# ML estimates for possibly hypothetical materials

formula; space group; system; functional; remark; midgap formation energy [eV]
ordered CdSe0.75S0.25; No. 31; Ge_S, under the most favorable growth conditions for the defect; ML-r2SCAN+rVV10 with HSE06 band edges; further charges may be stable; 2.26